1. BaSnHf2S6 [Pmn21]: ML-HSEsol electronic dielectric constant 7.9